Surrogate-model predictions

tetragonal strontium titanium oxide (space group #140), vacancy-Ge pair (VTi–GeSr) / estimated HSE06 hybrid DFT / binding energy E_b (isolated defects minus complex) for Ge_Sr[+2] + V_Ti[0] → (Ge_Sr-V_Ti)[+2]: 0.44 eV
indium gallium zinc oxide (InGaZnO₄) (space group #10), complex formed by a B substitutional on Zn and a Re substitutional on Zn, atomically ordered alloy / surrogate HSE06 hybrid DFT / binding energy E_b (isolated defects minus complex) for Fermi level at the conduction band minimum: -0.01 eV
rhombohedral lanthanum aluminum oxide, Zr-Sr pair (ZrLa–SrLa) / surrogate HSE06 hybrid DFT / binding energy E_b (isolated defects minus complex) for Fermi level at the conduction band minimum: 0.09 eV
beta-Ga2O3 (space group C2/m), In on Ga's site next to Zn on Ga's site / estimated HSE06 hybrid DFT / binding energy E_b (isolated defects minus complex) for Fermi level at the conduction band minimum: 0.02 eV
diamond cubic Si (space group Fd-3m), interstitial Na next to interstitial vanadium (V, which isn't a vacancy) / surrogate HSE06 hybrid DFT / binding energy E_b (isolated defects minus complex) for neutral defects: 0.57 eV
cubic boron nitride, S-In pair (SN–InB) / ML-predicted HSE06 hybrid DFT / binding energy E_b (isolated defects minus complex) for In_B[0] + S_N[+1] + 2 e⁻ → (In_B-S_N)[-1]: -0.13 eV
monoclinic zirconium oxide, Ta-Fe pair (TaZr–FeZr) / surrogate HSE06 hybrid DFT / binding energy E_b (isolated defects minus complex) for neutral defects: 3.6 eV
C-type yttrium(III) oxide, Na-Be pair (Na_i–Be_Y) / ML-HSE06 hybrid DFT / binding energy E_b (isolated defects minus complex) for neutral defects: 5.21 eV